BaTeS$_{3}$ [#62], substitutional F on the S site (F$_{\mathrm{S}}$) by ML-HSE06 (remark: further charges may be stable) → (0/−1) CTL above the VBM 1.52 eV
Rb$_{2}$SOF$_{4}$ [#63] by ML-r2SCAN+rVV10 → estimated electronic band gap 5.43 eV
In$_{0.3125}$Al$_{0.6875}$As$_{0.6875}$Sb$_{0.3125}$/MgSeTe (56.25% Te) interface, coherently strained to (001)-oriented GaSb by ML-HSE06+SOC (remark: this method failed a lab check) → conduction band step from In$_{0.3125}$Al$_{0.6875}$As$_{0.6875}$Sb$_{0.3125}$ to MgSe$_{0.4375}$Te$_{0.5625}$ 0.51 eV
SrY$_{3}$Zn$_{3}$Ag$_{8}$ [#164], interstitial Ag (Ag$_{\mathrm{i}}$) diffusion, path: the easiest by ML-r2SCAN on a learned potential's paths → migration energy 0.27 eV